Rough figures, taken from calculations and perturbed at random.

Approximate HSE migration barrier (in all three dimensions) for migration of the Zn interstitial in cuprite Cu$_2$O (Pn-3m, no. 224, neutral charge state): about 1.1 eV.
If you need the metastable transition level above valence band (+2/+1) for the F–H complex (F$_\text{O}$–H$_\text{i}$) in theta-Al$_2$O$_3$, approximate r²SCAN gives about 3.6 eV.
The hole barrier from the lower sheet into the upper that approximate r²SCAN+rVV10 with HSE06 band edges assigns to monolayer ZrSe$_2$ stacked on monolayer HfSeS (remark: this method failed a lab check: barrier for holes) is about 0.24 eV.
For reference, the approximate PBE0 transition level above valence band (+1/0) for the Al–O complex (AlB–ON) in h-BN is about 4.8 eV.
For B_Ge or B_Si at the Ge/Si(110) interface (1.59×10¹⁴ per cm²), the segregation energy (from the interior of Ge) at the approximate HSE level of theory is 0.18 eV.
Approximate r²SCAN segregation energy (from the interior of Si0.25Ge0.75) for the Ge/Si$_{0.25}$Ge$_{0.75}$(001) heterojunction with an interfacial Ge or Si atom replaced by Zn (0.79×10¹⁴ per cm²) (remark: the alloy is an ordered stand-in): about -0.22 eV.
Here the binding energy (positive if they attract) (C_O(-2) + C_O(+1) → C_O–C_O(-1)) for the C–C complex (CO–CO) in baddeleyite-type HfO$_2$ (remark: a level of C_O–C_O may be missing) is given by approximate HSE as about 3.84 eV.
Question: For substitutional Sn on the Al, Ga or In site at the In$_{0.5}$Al$_{0.5}$As/In$_{0.5}$Ga$_{0.5}$As(001) heterointerface (1.44×10¹⁴ per cm²), what is the energy relative to the main interface site (in place of Ga, in the second atomic layer of In0.5Ga0.5As) in approximate r²SCAN? Answer: about 0.01 eV.
Q: What is the approximate HSE transition level above valence band (0/-1) for the B–N complex (BSi–NSi) in Si? A: about 1.00 eV.
Within approximate r²SCAN, the activation energy of diffusion for vacancy-assisted diffusion of substitutional Ag on Co sites in hcp Co (P6$_3$/mmc, no. 194) comes to about 2.3 eV.
Result for Bi on Ge's site next to In on Ge's site in diamond-cubic Ge (Fd-3m), approximate HSE level, binding energy (positive if they attract) (Fermi level at the conduction band's bottom): about 0.68 eV.
Within approximate HSE, the metastable transition level above valence band (+2/+1) for the La–H complex (La$_\text{Zr}$–H$_\text{i}$) in zircon (ZrSiO$_4$) comes to -0.01 eV.
With exchange and correlation described by approximate r²SCAN, the metastable transition level above valence band (+3/+2) for the Al–N complex (AlZr–NO) in HfZrO$_4$ (Pc, no. 7, an ordered alloy) is 1.38 eV.
For migration of the P interstitial in 4H-SiC (P6$_3$mc, no. 186, 3+ charge state), we find the approximate r²SCAN upper bound on the migration barrier (in all three dimensions) to be about 2.3 eV.
The approximate HSE data give the transition level above valence band (0/-2) for the vacancy–H complex (V$_\text{La}$–H$_\text{i}$) in rhombohedral LaAlO$_3$ (remark: the host may rearrange around v_La–H_i(0)) as about 0.89 eV.
